Compound & Symmetry & Case & Method & Remark & Result \\
\hline
Li₃PaO₄ & I4/mmm & Pa hopping between interstitial positions, ion charge: 2, path: the easiest & ML-r2SCAN on a learned potential's paths & - & activation barrier for hopping 1.67 eV \\
LaGaO₃ & Pnc2 & - & ML-hybrid DFT (HSE06) & - & ε∞ 4.22 \\
LaHfMn₆IrPt₆ & P4/nmm & - & ML-DFT (r2SCAN) & - & E_form -0.77 eV atom⁻¹ \\
BaCuBr₄ & Cmc2₁ & neutral Ba vacancy, Ba-rich & ML-DFT (r2SCAN) & - & formation energy 8.54 eV \\
Cu₁₅Si₂Ge₃S₁₀O₁₅ & Pca2₁ & - & ML-r2SCAN+rVV10 & - & E_form -0.95 eV atom⁻¹ \\
Fr₂Si₃B₂O₁₀ & P1̄ & - & ML-DFT (r2SCAN) & - & E_form -2.77 eV atom⁻¹ \\
ErAuCu & C2/m & - & ML-DFT (r2SCAN) & - & Drude plasma energy ħΩ_p 4.49 eV \\
Sc2H3As3O9 & Pnma & - & ML-DFT (r2SCAN) & - & r2SCAN-calculated ε_inf 3.14 \\
Sb₄As₂O & R3̄m & (011̄8) surface plane & ML-r2SCAN+D4 & - & γ_surf 0.39 J/m² \\
LiCaGaN₂ & P2₁/c & (010) surface plane & ML-DFT (r2SCAN) & - & IP 3.57 eV \\
ZrSiO₄ & I4₁/amd & Zn substitutional on Zr & ML-hybrid DFT (HSE06) & further charges may be stable & charge-state transition level (0/−) referenced to the VBM 0.77 eV \\
LaCuW2O8 & P-1 & (110) surface & ML-DFT (r2SCAN) & - & IP 5.38 eV \\
melt-quenched amorphous Si₀.₄₇K₀.₃₆Al₀.₁₇O₁.₃₇₅ & - & - & ML-r2SCAN with HSE06's shift & a learned potential made the glass; this method failed a lab check & predicted band gap energy by the Tauc method 5.87 eV \\
ScTi₄CuSb₅Au & P1̄ & - & ML-DFT (r2SCAN) & without LO-TO splitting & highest-frequency Γ mode without LO–TO splitting 265 cm^-1 \\
AgGaGeS4 & R-3m & Ag vacancy & ML-DD-RSH-CAM & further charges may be stable & charge-state transition level (0/−) referenced to the VBM 0.29 eV \\
Ti & P6/mmm & dilute Mo solute & ML-DFT (r2SCAN) & - & solution enthalpy referenced to the pure solute element 0.53 eV \\
amorphous Pb86Bi14 oxide & - & - & ML-DFT (r2SCAN) & a learned potential made the glass & static dielectric constant 19.4 \\
Mo5CoRh6 & Immm & (010) surface & ML-DFT (r2SCAN) & - & adsorption energy of OH calculated with the r²SCAN functional -1.16 eV \\
ordered Sn₀.₅Si₀.₅Se₂ & C2/m & - & ML-r2SCAN+rVV10 & - & predicted band gap 0.42 eV \\
amorphous Zr75Ta25 oxide & - & - & ML-r2SCAN with HSE06's shift & a learned potential made the glass; this method failed a lab check & predicted band gap energy by the Tauc method 4.88 eV \\
In0.4375Ga0.5625As/GaAs0.5Sb0.5 on GaAs(001) & - & - & ML-HSE06 + SOC & this method failed a lab check & conduction band offset of GaAs₀.₅Sb₀.₅ with respect to In₀.₄₃₇₅Ga₀.₅₆₂₅As 0.53 eV \\
Mg₃O₂Se & P4/mmm & - & ML-PBEsol+U & without LO-TO splitting & highest-frequency Γ mode without LO–TO splitting 537 cm^-1 \\
melt-quenched amorphous As₀.₂₇Sb₀.₃Te₀.₄₃ & - & - & ML-r2SCAN+rVV10 & a learned potential made the glass & formation energy E_f 0.06 eV atom⁻¹ \\
In0.0625Al0.9375P0.9375Sb0.0625/Ge on AlAs0.75P0.25(110) & - & - & ML-HSE06 + SOC & this method failed a lab check & valence band offset of In₀.₀₆₂₅Al₀.₉₃₇₅P₀.₉₃₇₅Sb₀.₀₆₂₅ with respect to Ge -1.39 eV \\